Estimates, from a fitted model

# ML-estimated melting point [kelvins]; ML-estimated formation enthalpy [eV/atom]; ML-estimated Debye temperature [K]
Ni3Sc2: 1400, -0.50, 364
Tb2Na4O5: 1600, -2.68, 426
TbNa3Cl6: 860, -2.32, 230
FeSeBN: 1400, -0.46, 345
PCl5: 250, -0.75, 160
Rb5As4: 880, -0.54, 155
HgEuSiSe4: 1100, -1.04, 177
C18H10Se2: 580, 0.12, 236